Machine-learning estimates, not calculations

Crystal & System & Functional & Remark & Distance of the -1/-2 level below the conduction band [eV] \\
\hline
4H-SiC & 1NN complex of one Ba atom in place of a host Si atom with the C-on-Si substitution & estimated HSE06 & shallow levels aren't counted & 0.93 \\